compound  symmetry  case  functional  remark  result
NdZnSi  P-6m2  -  ML-r2SCAN meta-GGA  -  states at Fermi level 0.505 per eV per atom
monoclinic CdCu₂OSbSe₃  Cm, No. 8  -  ML-r2SCAN meta-GGA  -  vibrational free energy (100 K) 22.2 meV/atom
triclinic S₉Sc₄Y₂  P1, No. 1  -  ML-r2SCAN+rVV10 shifted to the HSE06 gap  -  onset of direct absorption at 10 per μm 3.18 eV
monoclinic Cl₂Cu₂H₁₄Mn₁₆N₂O₂  P2₁/c, No. 14  -  ML-r2SCAN + spin-orbit coupling  -  valence spin splitting 0.00 meV
Y4PdAl3  P4/mmm  -  ML-r2SCAN meta-GGA  -  elastic constant (C66) 59.7 GPa
orthorhombic ZrSi₂(010) grown on tetragonal SrTiN₂(001)  -  -  ML-r2SCAN+rVV10  -  shortest distance across 2.09 Å
orthorhombic Ag₄Hf₂O₁₀SiSn  Amm2, No. 38  at a temperature of 300 K  ML-r2SCAN meta-GGA  -  tunnelling percent of conductivity 32.8
Ag2HgSiSe3S  Cm  interstitial H  ML-r2SCAN+rVV10, against HSE06's band edges  -  defect's deepest level, from the nearer band edge 0.202 eV
VPdAuMg  F-43m  -  ML-r2SCAN meta-GGA  -  transverse sound speed 1.91 km/s
tetragonal In₂S₂Te  I4₁md, No. 109  -  ML-r2SCAN+rVV10  -  hole density of states mass 5.3 m_e
NiAl(110) in contact with ilmenite-type MgTiO₃(0001)  -  -  ML-r2SCAN+rVV10  this method failed a lab check  contact angle 121 degrees
rhombohedral Ag₂BaIn₄Pd  R-3m, No. 166  -  ML-r2SCAN meta-GGA  -  reflectance (550 nm) 58.6 %
trigonal Ag₂Br₉Cs₃Pd  P-3m1, No. 164  -  ML-r2SCAN+rVV10  -  plasmonic quality −ε1/ε2 at 633 nm 0.43
tetragonal HfMo₃TcV₄Zn  I4/mmm, No. 139  -  ML-r2SCAN meta-GGA  -  resistivity times mean free path along best axis 10.5 ×10⁻¹⁶ Ω m²
a-Se-S-Zr (39 at.% S and 11 at.% Zr, balance Se)  -  -  ML-r2SCAN+rVV10  a learned potential made the glass  mean bond length 2.342 Å
monoclinic Al₃Ga₉GdNiTi₃  Cm, No. 8  -  ML-r2SCAN meta-GGA  -  resistivity times mean free path along best axis 18.0 ×10⁻¹⁶ Ω m²
Ca3Os2Ru2O16  Pmc21  -  ML-r2SCAN meta-GGA  -  Poisson ratio 0.283
Sr7NiSn8O24  Pm  -  ML-r2SCAN meta-GGA  -  hole mass (along c) 3.8 m_e
tetragonal FOSb  P4/nmm, No. 129  germanium substituting for antimony, under the most favorable growth conditions for the defect  ML-r2SCAN+rVV10 with HSE06 band edges  further charges may be stable  formation energy with Fermi level at valence band top (charge +1) 0.57 eV
LaPt4Ge6  I-42m  -  ML-r2SCAN meta-GGA  -  cohesive energy 5.09 eV/atom
orthorhombic Cu₃O₄Sr  Pmm2, No. 25  -  ML-r2SCAN meta-GGA  -  predicted gap slope with log volume 0.04 eV
Cs2RbAs2Cl9  P-3m1  -  ML-r2SCAN+rVV10  -  electron mass (along c) 0.58 m_e
triclinic GaInMnS₃Se  P-1, No. 2  -  ML-r2SCAN meta-GGA  -  log moment slope with log volume 0.07
Heusler Cu₂GdIn  -  -  ML-r2SCAN meta-GGA  -  interband ε2 (0.75 eV) 32.9